Surrogate-model predictions

cubic Laves phase NdPt2 (110)/tetragonal Mo5Si3 (110) interface | estimated r²SCAN+rVV10 | ideal work of separation: 3.7 J/m2
tetragonal Mn2Au (001)/trigonal ZrTe2 (0001) interface | estimated r²SCAN+rVV10 | ideal work of separation: 1.3 J/m2
cubic TiRu (111)/cubic Laves phase YNi2 (111) interface | estimated r²SCAN+rVV10 | ideal work of separation: 3.8 J/m2
face-centered cubic Ag (100)/tetragonal CdAs2 (110) interface | estimated r²SCAN+rVV10 (remark: this method failed a lab check: work of separation) | ideal work of separation: 1.2 J/m2